Ta5IrGa3 (P63/mcm) by ML-r2SCAN (remark: probably metallic, and in good metals electrons carry most of the heat) => minimum lattice thermal conductivity 0.9 W/(m K)
TiRuO₄ (I4̄2d) by ML-LDA => largest atomic moment 0.8 μB
BaAu3Cd2 (Pnma) by ML-r2SCAN => hydrostatic bulk modulus 64 GPa
CsZnBr₃ (C2/c) by ML-r2SCAN+rVV10 => predicted least direct gap 4.1 eV